Neural-network predictions for possibly hypothetical materials (not calculations)

the LiCl (100) (Fm-3m)/SnO2 (100) (P4_2/mnm) heterojunction, fit 2 was studied in ML-r2SCAN+rVV10 with HSE06 band edges, where its valence band offset (LiCl relative to SnO2) equals 0.95 eV.
Cd3CoCr8S16 (P63mc) was studied in ML-r2SCAN+rVV10, where its ΔE_f equals -0.98 eV atom⁻¹.
Te migration by the interstitial mechanism in Tl2Hg3Te4 (C2/c) (charge: 2, path: the easiest) was studied in ML-HSE06 on a learned potential's paths, where its diffusion energy barrier equals 0.43 eV.
Se77S23 glass was studied in an ML model of a learned potential, where its mass density ρ_m equals 3.61 g/cc.
Na (110) on Mo-ended MoC (0001) was studied in ML-r2SCAN+rVV10 (remark: this method failed a lab check), where its work of separation equals 1.30 J/m2.
Within ML-r2SCAN+rVV10, Te78Se12Hf10 glass (remark: a learned potential made the glass) is found to have a formation energy E_f of -0.09 eV atom⁻¹.
Within ML-r2SCAN with HSE06 band edges, Cl on O's site in Ba3InYO6 (R-3c) (in the growth that favours it most) (remark: further charges may be stable) is found to have a ΔH_f (E_F = E_VBM + E_g/2) of 1.48 eV.
Within ML-DFT-r2SCAN, Na3Zr4V3WO20 (C2/c, #15) is found to have a compression modulus of 81 GPa.
Within ML-DFT-r2SCAN, YCo3AsPd4 (R-3, #148) is found to have a shear elastic modulus of 43.9 GPa.
Within ML-DFT-r2SCAN, a Ni4B3/SiGe (100) Schottky junction is found to have an interfacial energy per unit area (γ_int) of 0.85 J/m2.
Within ML-r2SCAN+rVV10, Si0.65Ba0.2W0.15O1.52N0.29 glass (remark: a learned potential made the glass) is found to have a formation energy E_f of -2.64 eV atom⁻¹.
LaZn5Cd2As8P3 (P6_3/m, #176) was studied in ML-DFT-r2SCAN (remark: without LO-TO splitting), where its highest Γ-point phonon frequency equals 381 1/cm.
Ba24TiSi7O40 (I-4m2, #119) was studied in ML-DFT-r2SCAN, where its effective mass of electrons equals 1.31 m_0.
Within ML-DFT-r2SCAN, a (010)-oriented surface of Sr4Fe8B7S (Fddd, #70) is found to have a work function of 2.70 eV.
Within an ML model of the study of a defect (r2SCAN, against HSE06's band edges), a substitutional Cr impurity at the Sn site (CrSn) in titanium tin oxide (TiSn7O16) (Immm, #71) (remark: further charges may be stable) is found to have a formation energy of the defect with the Fermi level at mid-gap, under growth conditions that favour it of 0.63 eV.
Within ML-DFT-r2SCAN, a (112)-oriented surface of barium platinum arsenide (Ba2Pt4As3) (I-4m2, #119) is found to have a work function of 3.72 eV.
Within ML-DFT-r2SCAN, NiGa2HfO6 (R3) is found to have a compression modulus of 205 GPa.
Within ML-DFT-r2SCAN, CsLiCaBeF6 (Cm, #8) is found to have a m_h* of 12.3 m_0.
Within ML-DFT-r2SCAN, the Sr-Zn-Ir compound Sr2ZnIr5 (Amm2, #38) is found to have a ΔE_f of -0.28 eV atom⁻¹.
A (100)-oriented surface of Na4CaP6O18 (C2/c, #15) was studied in ML-DFT-r2SCAN, where its valence band maximum below the vacuum level equals 6.87 eV.
Within ML-DFT-r2SCAN, KBi2 (P-3m1) is found to have a resistivity ρ at 300 K of 64 μΩ-cm.
Ho5CdPS11 (P2_1/m, #11) was studied in ML-r2SCAN+rVV10 (remark: 4f levels left out), where its predicted VBM–CBM gap equals 1.74 eV.
Within ML-r2SCAN+rVV10, Rb2CdP2S6 (P2_1/c, #14) is found to have a m_h* of 2.49 m_0.
an amorphous SiO2/HfO2 stack with an oxide layer whose cations are 75% europium and 25% silver was studied in ML-DFT-r2SCAN (remark: a learned potential made the glass; this method failed a lab check; the HfO2 is largely crystalline), where its V_t shift equals -0.689 V.
Within ML-DFT-r2SCAN, calcium lanthanum platinum boride (CaLaPt8B2) (P6/mmm, #191) is found to have a plasma frequency ω_p of 3.89 eV.
Within ML-DFT-r2SCAN, lutetium ruthenium silicide (LuRu2Si2) (I4/mmm, #139) is found to have a predicted VBM–CBM gap of 0.00 eV.
Within ML-r2SCANh, Ti4Sn14IrPO40 (P-1, #2) is found to have a ΔE_f of -2.08 eV atom⁻¹.
Mg5Cu4Si2Se2S9 (C2/c, #15) was studied in ML-r2SCAN+rVV10, where its compression modulus equals 68 GPa.
Within an ML model of a learned potential, Te69As31 glass is found to have a mass density ρ_m of 5.56 g/cc.
Within ML-r2SCAN+rVV10 with HSE06 band edges, an In (110) (I4/mmm)/PbI2 (0001) (P6_3mc) stack (remark: this method failed a lab check) is found to have a Schottky barrier Φ_n of -0.28 eV.
The (11-20) surface of B24As3P (R3m) was studied in ML-r2SCAN+D4, where its surface energy equals 2.82 J/m2.
A (210)-oriented surface of cobalt distannide (I4/mcm, #140) was studied in ML-r2SCAN+rVV10, where its work function equals 4.41 eV.